Surrogate-model predictions

Compound & Theory & Remark & Work of separation [J/m²] \\
\hline
NiGe(101) (Pnma) grown on MgAl2Se4(0001) (R-3m) & surrogate r2SCAN+rVV10 & this method failed a lab check: work of separation & 0.29 \\
P63/mmc Ti(10-10) on P63mc CdSe(10-10) & surrogate r2SCAN+rVV10 & this method failed a lab check: work of separation & 2.21 \\
Ni(110) (Fm-3m) grown on In(101) (I4/mmm) & surrogate r2SCAN+rVV10 & - & 3.02 \\
Pd2Si(11−21) (Fe2P structure)/CoAl(110) interface & surrogate r2SCAN+rVV10 & this method has passed no lab check, and failed one on pairs that react & 3.23 \\
Co2MnGa(100) (Fm-3m) grown on Au(100) (Fm-3m) & surrogate r2SCAN+rVV10 & - & 3.8 \\
P42/mnm IrO2(101) on Fm-3m Co(110) & surrogate r2SCAN+rVV10 & - & 3.2 \\
P4mm BaTiO3(100) on Pmna PdP2O6(210) & surrogate r2SCAN+rVV10 & - & 1.01 \\
Ni3Si(110) (Pm-3m) grown on Ti6O(10-10) (P-31c) & surrogate r2SCAN+rVV10 & - & 5.51 \\